# A fitted model's guesses for real and hypothetical materials (not first-principles results)

When IrWTe4 (space group Pmn2_1, No. 31) is calculated with ML-r²SCAN, the imaginary dielectric function ε_2 (interband only) at 2 eV is 11.0.

We ran ML-r²SCAN on Y2MgCo4As3 (space group P-4m2, No. 115) and found that its imaginary dielectric function ε_2 (interband only) at 2 eV is 16.7.

We ran ML-r²SCAN on Sc3AlGa2Au6 (space group P3m1, No. 156) and found that its imaginary dielectric function ε_2 (interband only) at 2 eV is 18.9.

When Sm3V4CrGa6Au6 (space group Cmmm) is calculated with ML-r²SCAN, the imaginary dielectric function ε_2 (interband only) at 2 eV is 20.9.

We ran ML-r²SCAN on Y2Au5Mg (space group I4mm) and found that its imaginary dielectric function ε_2 (interband only) at 2 eV is 15.5.

We ran ML-r²SCAN on Ca3PtSi3 (space group C2/m, No. 12) and found that its imaginary dielectric function ε_2 (interband only) at 2 eV is 10.9.

We ran ML-r²SCAN on Ba7Sr9GaAg6 (space group P6/m, No. 175) and found that its imaginary dielectric function ε_2 (interband only) at 2 eV is 8.3.

When BaLaNi2Sn4 (space group Amm2) is calculated with ML-r²SCAN, the imaginary dielectric function ε_2 (interband only) at 2 eV is 14.1.

We ran ML-r²SCAN on Mg2Sc2InGa2Rh3 (space group P3m1, No. 156) and found that its imaginary dielectric function ε_2 (interband only) at 2 eV is 14.7.

When Dy7PuIn8Co7PtAu8 (space group F-43m, No. 216) is calculated with ML-r²SCAN, the imaginary dielectric function ε_2 (interband only) at 2 eV is 19.7.

When La9Mg8In4Co9Au (space group Amm2, No. 38) is calculated with ML-r²SCAN, the imaginary dielectric function ε_2 (interband only) at 2 eV is 21.8.

When Tm5AsS4 (space group Immm) is calculated with ML-r²SCAN, the imaginary dielectric function ε_2 (interband only) at 2 eV is 1.07.

We ran ML-r²SCAN on HfReGa (space group Imma) and found that its imaginary dielectric function ε_2 (interband only) at 2 eV is 20.8.

When Sr3Y3Co3Si2Ge3B4 (space group P-3m1, No. 164) is calculated with ML-r²SCAN, the imaginary dielectric function ε_2 (interband only) at 2 eV is 13.0.

We ran ML-r²SCAN on Y2IrAl7 (space group Pm-3, No. 200) and found that its imaginary dielectric function ε_2 (interband only) at 2 eV is 26.4.

When INiV (space group Imma, No. 74) is calculated with ML-r²SCAN, the imaginary dielectric function ε_2 (interband only) at 2 eV is 12.4.

We ran ML-r²SCAN on Ba2GeGa3Fe4 (space group C2/m, No. 12) and found that its imaginary dielectric function ε_2 (interband only) at 2 eV is 15.5.

When Ti2Co7 (space group Fmmm, No. 69) is calculated with ML-r²SCAN, the imaginary dielectric function ε_2 (interband only) at 2 eV is 25.3.

We ran ML-r²SCAN on NbPt5Zn4 (space group P4/mmm, No. 123) and found that its imaginary dielectric function ε_2 (interband only) at 2 eV is 18.4.

When YNiGaTh (space group F-43m) is calculated with ML-r²SCAN, the imaginary dielectric function ε_2 (interband only) at 2 eV is 21.5.

When Y2Ir3Sn5 (space group Cmc2_1, No. 36) is calculated with ML-r²SCAN, the imaginary dielectric function ε_2 (interband only) at 2 eV is 15.6.

When In8C (space group Pma2, No. 28) is calculated with ML-r²SCAN, the imaginary dielectric function ε_2 (interband only) at 2 eV is 24.1.

When ZrRu4Sb (space group Pm) is calculated with ML-r²SCAN, the imaginary dielectric function ε_2 (interband only) at 2 eV is 36.6.

When CaPd5Zr2 (space group Immm) is calculated with ML-r²SCAN, the imaginary dielectric function ε_2 (interband only) at 2 eV is 17.4.

We ran ML-r²SCAN on Re20Zn3Al7 (space group Cmmm) and found that its imaginary dielectric function ε_2 (interband only) at 2 eV is 26.7.

When MgTe6Zn (space group P4/mmm, No. 123) is calculated with ML-r²SCAN, the imaginary dielectric function ε_2 (interband only) at 2 eV is 11.1.

When Nd2Ni12As7 (space group P-43m, No. 215) is calculated with ML-r²SCAN, the imaginary dielectric function ε_2 (interband only) at 2 eV is 13.6.

When Ca2InSi3 (space group Fmmm, No. 69) is calculated with ML-r²SCAN, the imaginary dielectric function ε_2 (interband only) at 2 eV is 6.7.

We ran ML-r²SCAN on BaFe31Pd4Au5 (space group I4/mmm, No. 139) and found that its imaginary dielectric function ε_2 (interband only) at 2 eV is 18.5.

We ran ML-r²SCAN on DyNiGe2 (space group Cmcm, No. 63) and found that its imaginary dielectric function ε_2 (interband only) at 2 eV is 16.4.

When Co4Rh3 (space group I4/mmm, No. 139) is calculated with ML-r²SCAN, the imaginary dielectric function ε_2 (interband only) at 2 eV is 24.1.

When Y5NiPb3 (space group P6_3/mcm, No. 193) is calculated with ML-r²SCAN, the imaginary dielectric function ε_2 (interband only) at 2 eV is 16.1.